Surrogate-model predictions

{"formula": "diamond cubic Si", "sg": "Fd-3m", "case": "Ga on Si's site next to Pd on Si's site", "xc": "ML-predicted DFT-HSE06", "remark": "shallow levels aren't counted", "transition level below conduction band (0/-1) [eV]": 0.36}
{"formula": "wurtzite AlN", "sg": "#186", "case": "Mn_Al–Sc_Al", "xc": "estimated DFT-HSE06", "remark": "shallow levels aren't counted", "transition level above valence band (+1/0) [eV]": 1.3}
{"formula": "low quartz (O₂Si)", "case": "Br_O–Hf_Si", "xc": "surrogate DFT-HSE06", "remark": "shallow levels aren't counted", "transition level below conduction band (+2/+1) [eV]": 7.38}
{"formula": "GeO2", "sg": "P42/mnm", "case": "Pd migration by the interstitial mechanism, rutile, charge +2", "xc": "ML-estimated DFT-r2SCAN", "migration barrier [eV]": 0.97}
{"formula": "monoclinic HfO₂", "case": "Ti_Hf–Cuᵢ", "xc": "surrogate DFT-HSE06", "binding energy (positive if they attract) (Ti_Hf(0) + Cu_i(+3) → Ti_Hf–Cu_i(+3)) [eV]": 0.52}
{"formula": "periclase (MgO)", "case": "Mn_Mg–N_O", "xc": "ML-predicted DFT-HSE06", "binding energy (positive if they attract) (Mn_Mg(0) + N_O(0) → Mn_Mg–N_O(0)) [eV]": 1.52}
{"formula": "m-O₂Zr", "case": "Ta_Zr–Cᵢ", "xc": "surrogate DFT-HSE06", "binding energy (positive if they attract) (between neutral defects) [eV]": 1.61}
{"formula": "4H-CSi", "case": "V_C–Mnᵢ", "xc": "ML-DFT-HSE06", "binding energy (positive if they attract) (between neutral defects) [eV]": 3.48}
{"formula": "HfZrO4", "sg": "Pc", "case": "Fe on Zr's site next to Y on Hf's site, an ordered alloy", "xc": "ML-DFT-HSE06", "binding energy (positive if they attract) (Fermi level at mid-gap) [eV]": -0.06}
{"formula": "zinc blende AsGa", "sg": "#216", "case": "Li_Ga–Mnᵢ", "xc": "ML-estimated DFT-HSE06", "binding energy (positive if they attract) (Fermi level at the conduction band's bottom) [eV]": 0.67}
{"formula": "rhombohedral AlLaO₃", "case": "Ga_Al–Sr_La", "xc": "surrogate DFT-HSE06", "remark": "shallow levels aren't counted", "transition level above valence band (0/-1) [eV]": 0.29}
{"formula": "cubic AsB", "sg": "#216", "case": "Si_As–Ta_B", "xc": "ML-estimated DFT-HSE06", "binding energy (positive if they attract) (Fermi level at the valence band's top) [eV]": 1.21}
{"formula": "c-BN", "case": "Cd_B–V_B", "xc": "estimated DFT-HSE06", "remark": "shallow levels aren't counted", "transition level above valence band (-1/-2) [eV]": 2.91}
{"formula": "hexagonal GaN", "case": "C_Ga–Ga_N", "xc": "surrogate DFT-HSE06", "remark": "shallow levels aren't counted", "transition level above valence band (+3/+2) [eV]": 1.07}
{"formula": "zinc blende TeZn", "sg": "#216", "case": "Br–vacancy pair moving on the Te sublattice, q = +3", "xc": "ML-predicted DFT-r2SCAN", "migration barrier [eV]": 1.4}
{"formula": "2H-Se₂W", "sg": "#194", "case": "Si_Se–Cᵢ", "xc": "ML-DFT-HSE06", "remark": "shallow levels aren't counted", "transition level above valence band (+1/0) [eV]": 0.29}
{"formula": "α-Al₂O₃", "sg": "#167", "case": "V_Al–Liᵢ", "xc": "estimated DFT-HSE06", "binding energy (positive if they attract) (between neutral defects) [eV]": 8.81}
{"formula": "wurtzite OZn", "case": "Na_Zn–Coᵢ", "xc": "surrogate DFT-HSE06", "remark": "shallow levels aren't counted", "transition level above valence band (+2/+1) [eV]": 0.81}
{"formula": "zinc blende SeZn", "sg": "#216", "case": "interstitial Ru diffusion, q = +2", "xc": "ML-predicted DFT-r2SCAN", "migration barrier [eV]": 1.08}
{"formula": "zinc blende GeSi", "sg": "#216", "case": "In_Ge–V_Ge, an ordered alloy", "xc": "estimated DFT-HSE06", "binding energy (positive if they attract) (In_Ge(-1) + v_Ge(-1) → In_Ge–v_Ge(-2)) [eV]": 0.38}
{"formula": "zircon (O₄SiZr)", "case": "P_Si–Te_O", "xc": "ML-estimated DFT-HSE06", "remark": "shallow levels aren't counted", "transition level above valence band (+5/+3) [eV]": 0.29}
{"formula": "zinc blende SZn", "case": "Ag_Zn–As_Zn", "xc": "surrogate DFT-HSE06", "binding energy (positive if they attract) (Fermi level at the valence band's top) [eV]": 0.23}
{"formula": "zinc blende InP", "sg": "#216", "case": "interstitial Ru diffusion, q = +4", "xc": "ML-DFT-r2SCAN", "migration barrier [eV]": 1.89}
{"formula": "diamond-cubic C", "sg": "#227", "case": "As–vacancy pair moving on the C sublattice, q = 0", "xc": "ML-DFT-r2SCAN", "migration barrier [eV]": 8.08}
{"formula": "hexagonal La₂O₃", "sg": "#164", "case": "Te_O–Te_O", "xc": "surrogate DFT-HSE06", "remark": "shallow levels aren't counted", "transition level above valence band (+8/+6) [eV]": 0.55}
{"formula": "hafnon (HfO₄Si)", "case": "As_Hf–W_Hf", "xc": "surrogate DFT-HSE06", "remark": "shallow levels aren't counted", "transition level above valence band (+2/+1) [eV]": 3.17}
{"formula": "Si2N2O", "sg": "Cmc21", "case": "B on Si's site next to Ga on Si's site", "xc": "estimated DFT-HSE06", "remark": "shallow levels aren't counted", "transition level above valence band (0/-1) [eV]": 1.18}
{"formula": "In2O3", "sg": "Ia-3", "case": "Al migration by the interstitial mechanism, bixbyite, charge +1", "xc": "estimated DFT-r2SCAN", "migration barrier [eV]": 1.41}
{"formula": "orthorhombic F₃Y", "sg": "#62", "case": "interstitial Ge diffusion, q = +4", "xc": "surrogate DFT-r2SCAN", "migration barrier [eV]": 1.99}
{"formula": "diamond-cubic Ge", "case": "vanadium substitutional next to Li in an interstitial position", "xc": "ML-DFT-HSE06", "binding energy (positive if they attract) (vanadium_Ge(+1) + Li_i(+1) → vanadium_Ge–Li_i(+2)) [eV]": -0.08}
{"formula": "β-Ga₂O₃", "sg": "#12", "case": "Ta–vacancy pair moving on the Ga sublattice, q = -1", "xc": "surrogate DFT-r2SCAN", "migration barrier [eV]": 2.71}
{"formula": "CuAu-I ordered As₂GaIn", "case": "Sn_In–Zr_In, an ordered alloy", "xc": "ML-DFT-HSE06", "binding energy (positive if they attract) (Fermi level at the valence band's top) [eV]": -0.27}